Compound & Theory & Remark & Conduction-band edge of the second layer above that of the first layer [eV] \\
\hline
interface of BaTiO$_3$ with Na$_{0.5}$K$_{0.5}$NbO$_3$, (001) orientation, at the in-plane lattice constant of YAl$_{0.5}$Sc$_{0.5}$O$_3$ & an ML model of a dielectric-dependent hybrid + spin-orbit coupling & this method failed a lab check & -0.43 \\
interface of KSb$_{0.5}$Ta$_{0.5}$O$_3$ with BaSnO$_3$, (001) orientation, at the in-plane lattice constant of SrHf$_{0.25}$Sn$_{0.75}$O$_3$ & an ML model of a dielectric-dependent hybrid + spin-orbit coupling & this method failed a lab check & -1.46 \\
interface of LaSc$_{0.75}$Al$_{0.25}$O$_3$ with BaTiO$_3$, (001) orientation, at the in-plane lattice constant of Ba$_{0.5}$Pb$_{0.5}$Zr$_{0.5}$Sn$_{0.5}$O$_3$ & an ML model of a dielectric-dependent hybrid + spin-orbit coupling & this method failed a lab check & -2.78 \\
interface of β-Al$_{0.25}$In$_{0.25}$Ga$_{1.5}$O$_3$ with β-Ga$_{1.25}$Al$_{0.75}$O$_3$, (001) orientation, at the in-plane lattice constant of β-Al$_{1.25}$Ga$_{0.75}$O$_3$ & an ML model of a dielectric-dependent hybrid + spin-orbit coupling & this method failed a lab check & 0.77 \\
interface of PbSnO$_3$ with KSbO$_3$, (001) orientation, at the in-plane lattice constant of PbHf$_{0.25}$Sn$_{0.75}$O$_3$ & an ML model of a dielectric-dependent hybrid + spin-orbit coupling & this method failed a lab check & -2.48 \\
interface of β-Ga$_{0.75}$Al$_{1.25}$O$_3$ with β-Al$_{0.25}$In$_{0.25}$Ga$_{1.5}$O$_3$, ($\bar{2}$01) orientation, at the in-plane lattice constant of β-Ga$_2$O$_3$ & an ML model of a dielectric-dependent hybrid + spin-orbit coupling & this method failed a lab check & -0.92 \\
interface of β-In$_{0.5}$Al$_{1.5}$O$_3$ with β-AlGa$_{0.75}$In$_{0.25}$O$_3$, (010) orientation, at the in-plane lattice constant of β-Al$_{0.75}$In$_{0.25}$GaO$_3$ & an ML model of a dielectric-dependent hybrid + spin-orbit coupling & this method failed a lab check & -0.19 \\
interface of β-AlGa$_{0.5}$In$_{0.5}$O$_3$ with β-Ga$_{0.5}$Al$_{1.5}$O$_3$, ($\bar{2}$01) orientation, at the in-plane lattice constant of β-Al$_{1.5}$In$_{0.5}$O$_3$ & an ML model of a dielectric-dependent hybrid + spin-orbit coupling & this method failed a lab check & 0.88 \\
BaSn0.5Ti0.5O3/SrSnO3 on BaSn0.25Ti0.75O3(001) & an ML model of a dielectric-dependent hybrid + spin-orbit coupling & this method failed a lab check & -0.94 \\
interface of PbTiO$_3$ with Ca$_{0.5}$Sr$_{0.5}$HfO$_3$, (001) orientation, at the in-plane lattice constant of PbHfO$_3$ & an ML model of a dielectric-dependent hybrid + spin-orbit coupling & this method failed a lab check & 2.65 \\
interface of BiLu$_{0.25}$In$_{0.75}$O$_3$ with LaScO$_3$, (001) orientation, at the in-plane lattice constant of Sr$_{0.5}$Pb$_{0.5}$HfO$_3$ & an ML model of a dielectric-dependent hybrid + spin-orbit coupling & this method failed a lab check & 1.71 \\
interface of β-Al$_{0.5}$In$_{0.25}$Ga$_{1.25}$O$_3$ with β-In$_{0.25}$Al$_{0.75}$GaO$_3$, (010) orientation, at the in-plane lattice constant of β-Al$_{1.5}$In$_{0.25}$Ga$_{0.25}$O$_3$ & an ML model of a dielectric-dependent hybrid + spin-orbit coupling & this method failed a lab check & 0.31 \\
interface of CaTi$_{0.75}$Hf$_{0.25}$O$_3$ with Sr$_{0.5}$Ca$_{0.5}$Hf$_{0.25}$Sn$_{0.75}$O$_3$, (001) orientation, at the in-plane lattice constant of SrTiO$_3$ & an ML model of a dielectric-dependent hybrid + spin-orbit coupling & this method failed a lab check & 1.06 \\
interface of β-In$_{0.5}$Al$_{0.5}$GaO$_3$ with β-Ga$_{1.25}$Al$_{0.75}$O$_3$, ($\bar{2}$01) orientation, at the in-plane lattice constant of β-In$_{0.5}$Ga$_{1.5}$O$_3$ & an ML model of a dielectric-dependent hybrid + spin-orbit coupling & this method failed a lab check & 0.26 \\
KNbO3/KTa0.25Nb0.75O3 on Sr0.5Pb0.5SnO3(001) & an ML model of a dielectric-dependent hybrid + spin-orbit coupling & this method failed a lab check & 0.08 \\
Sr0.5Pb0.5HfO3/CaSnO3 on Ba0.5Sr0.5ZrO3(001) & an ML model of a dielectric-dependent hybrid + spin-orbit coupling & this method failed a lab check & -1.38 \\
LaGa0.5Sc0.5O3/KNb0.5Sb0.5O3 on Ba0.5Pb0.5SnO3(001) & an ML model of a dielectric-dependent hybrid + spin-orbit coupling & this method failed a lab check & -2.43 \\
interface of LaSc$_{0.75}$Al$_{0.25}$O$_3$ with PbGe$_{0.75}$Hf$_{0.25}$O$_3$, (001) orientation, at the in-plane lattice constant of SrHf$_{0.25}$Ti$_{0.75}$O$_3$ & an ML model of a dielectric-dependent hybrid + spin-orbit coupling & this method failed a lab check & -2.47 \\
interface of Sr$_{0.5}$Pb$_{0.5}$Zr$_{0.5}$Sn$_{0.5}$O$_3$ with Pb$_{0.5}$Sr$_{0.5}$HfO$_3$, (001) orientation, at the in-plane lattice constant of SrSnO$_3$ & an ML model of a dielectric-dependent hybrid + spin-orbit coupling & this method failed a lab check & 0.02 \\
interface of PbTiO$_3$ with Ca$_{0.5}$Pb$_{0.5}$Sn$_{0.25}$Ti$_{0.75}$O$_3$, (001) orientation, at the in-plane lattice constant of NdScO$_3$ & an ML model of a dielectric-dependent hybrid + spin-orbit coupling & this method failed a lab check & 0.13 \\
interface of β-Ga$_{1.75}$In$_{0.25}$O$_3$ with β-Ga$_{0.75}$Al$_{1.25}$O$_3$, (010) orientation, at the in-plane lattice constant of β-Al$_{0.5}$In$_{0.25}$Ga$_{1.25}$O$_3$ & an ML model of a dielectric-dependent hybrid + spin-orbit coupling & this method failed a lab check & 1.48 \\
interface of β-AlYO$_3$ with β-Ga$_2$O$_3$, (010) orientation, at the in-plane lattice constant of β-Al$_{0.75}$Ga$_{1.25}$O$_3$ & an ML model of a dielectric-dependent hybrid + spin-orbit coupling & this method failed a lab check & -2.26 \\
PbTiO3/Ca0.5Pb0.5Hf0.75Ti0.25O3 on BiSc0.5In0.5O3(001) & an ML model of a dielectric-dependent hybrid + spin-orbit coupling & this method failed a lab check & 0.97 \\
Ba0.5Pb0.5Ti0.5Ge0.5O3/BiYO3 on PbHf0.75Sn0.25O3(001) & an ML model of a dielectric-dependent hybrid + spin-orbit coupling & this method failed a lab check & 0.74 \\
interface of β-In$_{0.5}$Al$_{1.5}$O$_3$ with β-Ga$_{1.25}$Al$_{0.75}$O$_3$, (010) orientation, at the in-plane lattice constant of β-Al$_{0.25}$Ga$_{1.75}$O$_3$ & an ML model of a dielectric-dependent hybrid + spin-orbit coupling & this method failed a lab check & 0.01 \\
KNb0.5Sb0.5O3/Ba0.5Pb0.5Zr0.75Ti0.25O3 on NdScO3(001) & an ML model of a dielectric-dependent hybrid + spin-orbit coupling & this method failed a lab check & 0.21 \\
β-Ga2O3/β-Al1.5In0.5O3 on β-Ga2O3(010) & an ML model of a dielectric-dependent hybrid + spin-orbit coupling & this method failed a lab check & 0.82 \\
interface of Ca$_{0.5}$Sr$_{0.5}$SnO$_3$ with AgNb$_{0.75}$Ta$_{0.25}$O$_3$, (001) orientation, at the in-plane lattice constant of SrTiO$_3$ & an ML model of a dielectric-dependent hybrid + spin-orbit coupling & this method failed a lab check & -1.16 \\
interface of Sr$_{0.5}$Pb$_{0.5}$Zr$_{0.5}$Sn$_{0.5}$O$_3$ with KTaO$_3$, (001) orientation, at the in-plane lattice constant of SrZr$_{0.5}$Hf$_{0.5}$O$_3$ & an ML model of a dielectric-dependent hybrid + spin-orbit coupling & this method failed a lab check & -1.39 \\
SrTiO3/YInO3 on KTaO3(001) & an ML model of a dielectric-dependent hybrid + spin-orbit coupling & this method failed a lab check & 1.28 \\
interface of PbHfO$_3$ with Ba$_{0.5}$Sr$_{0.5}$Sn$_{0.5}$Ti$_{0.5}$O$_3$, (001) orientation, at the in-plane lattice constant of SrTiO$_3$ & an ML model of a dielectric-dependent hybrid + spin-orbit coupling & this method failed a lab check & 0.91 \\
interface of SrGe$_{0.75}$Zr$_{0.25}$O$_3$ with SrGe$_{0.5}$Sn$_{0.5}$O$_3$, (001) orientation, at the in-plane lattice constant of Ba$_{0.5}$Ca$_{0.5}$TiO$_3$ & an ML model of a dielectric-dependent hybrid + spin-orbit coupling & this method failed a lab check & -1.40 \\